Values estimated by a neural network for real and hypothetical materials.

When LaTa<sub>3</sub>O<sub>9</sub> [P1, triclinic] is calculated with ML-r²SCAN, the formation energy per atom is -3.30 eV/atom. When NiCr<sub>3</sub>Ru<sub>4</sub>(BO<sub>3</sub>)<sub>8</sub> [P1, triclinic] is calculated with ML-r²SCAN, the formation energy per atom is -2.04 eV/atom.